A fitted model's guesses for possibly hypothetical materials.

Formula & Space group & Functional & Hole effective mass [mₑ] \\
\hline
Bi$_{2}$P$_{4}$O$_{13}$ & C2/c & ML-r²SCAN & 4 \\